Estimated by a model fitted to DFT

We ran estimated r²SCAN+rVV10 on the Tl (0001)/Na₂O (110) interface (remark: this method failed a lab check: a work of adhesion's change between two substrates) and found that its work of separation W_sep is 0.81 J m-2.
When a tetragonal NbAs (001)/scheelite-type SrZnF₄ (001) junction is calculated with estimated r²SCAN+rVV10 (remark: this method failed a lab check: work of separation), the work of separation W_sep is 1.53 J m-2.
We ran estimated r²SCAN+rVV10 on a hexagonal TiB₂ (0001)/cubic CdTe (111)B junction (remark: this method failed a lab check: work of separation) and found that its work of separation W_sep is 2.85 J m-2.
When a L12 CuAu₃ (100)/oP₁₀-CrB₄ (100) junction is calculated with estimated r²SCAN+rVV10, the work of separation W_sep is 3.42 J m-2.
We ran estimated r²SCAN+rVV10 on P-3m1 Ag2F(01-11) on P4/mmm CuAu(001) and found that its work of separation W_sep is 2.31 J m-2.
We ran estimated r²SCAN+rVV10 on the Pt (111)/Nb₂C (01−12) interface (remark: this method has passed no lab check, and failed one on pairs that react) and found that its work of separation W_sep is 4.7 J m-2.
When the Cu (111)/LaAlO₃ (11−20) interface is calculated with estimated r²SCAN+rVV10 (remark: this method failed a lab check: a work of adhesion's change between two substrates), the work of separation W_sep is 1.04 J m-2.
When the Sn (100)/zinc blende-type BN (110) interface is calculated with estimated r²SCAN+rVV10 (remark: this method failed its lab check), the work of separation W_sep is 0.54 J m-2.